Estimates from a network trained on simulations for real and hypothetical materials:

Compound & Space group & Theory & Plasma energy ħω_p [eV] \\
\hline
cubic K5Y6Ti9N20 & F-43m, #216 & ML-r2SCAN meta-GGA & 1.29 \\